# A fitted model's guesses for known or invented materials (not calculations)

compound  symmetry  theory  γ_surf [J m-2]
cubic Y2N3 (211)  #220  ML-DFT-r2SCAN  1.02